Estimates for ideal, clean interfaces

| crystal | functional | remark | ideal work of separation [J m⁻²] |
|---|---|---|---|
| I4/mmm Gd2BiO2(001) on I-42d MgSiAs2(101) | ML-estimated r²SCAN+rVV10 | this method failed a lab check: work of separation | 1.74 |
| Fd-3m LaRu2(100) on Pm-3n V3Sb(100) | ML-estimated r²SCAN+rVV10 | - | 4.05 |
| film of LiPb (10$\bar{1}$1) on LaMg$_{3}$ (100) | ML-estimated r²SCAN+rVV10 | - | 1.6 |
| film of Zr$_{5}$Ge$_{3}$ (10$\bar{1}$0) on Cs$_{2}$PtC$_{2}$ (10$\bar{1}$0) | ML-estimated r²SCAN+rVV10 | this method failed a lab check: work of separation | 0.68 |